{"compound": "CoAl2S4", "space_group": "P21/c", "method": "ML-r2SCAN+rVV10", "formation energy from the elements [eV/atom]": -0.98}